According to an ML model of the study of adsorption in HSE06+D4 (starting from r2SCAN's structures), the (10-10) surface of IrGa3 (P63/mmc) has an E_ads of OH (HSE06+D4) of -0.50 eV.